## Cl2 P1 Y2 (R-3m)
ML-r²SCAN+rVV10 results
bulk modulus: 34 GPa

## BaZrZn4 (P6/mmm)
ML-r²SCAN results
bulk modulus: 59 GPa

## Cr2 Ge1 Mo1 (P42/mmc)
ML-r²SCAN results
bulk modulus: 143 GPa

## Li2 Na1 O8 Tc1 Zn3 (P-1)
ML-r²SCAN results
bulk modulus: 70 GPa

## B1 Ca2 Pt6 Sn1 (R-3m)
ML-r²SCAN results
bulk modulus: 144 GPa

## Ge1 S4 Sr3 (I-43m)
ML-r²SCAN results
bulk modulus: 47 GPa

## Hf2NbGe2 (P4/mbm)
ML-r²SCAN+rVV10 results
bulk modulus: 163 GPa

## Au3Si (P42/n)
ML-r²SCAN+rVV10 results
bulk modulus: 130 GPa

## CuIrGaGe (F-43m)
ML-r²SCAN results
bulk modulus: 163 GPa

## Rh3 Ru2 V1 (P-1)
ML-r²SCAN results
bulk modulus: 287 GPa

## Hg2Ni2Ga3 (C2/m)
ML-r²SCAN results
bulk modulus: 93 GPa

## Al2 Mo1 O5 (C2/m)
ML-r²SCAN+U results
bulk modulus: 197 GPa

## Au1 C1 Ti2 (Ccc2)
ML-r²SCAN results
bulk modulus: 172 GPa

## Ga1 Se3 Si1 (P-31m)
ML-r²SCAN results
bulk modulus: 28 GPa

## As1 F3 In2 (P21/c)
ML-r²SCAN+U results
bulk modulus: 35 GPa

## Ca3 Mg1 Se4 (Cmmm)
ML-r²SCAN+rVV10 results
bulk modulus: 57 GPa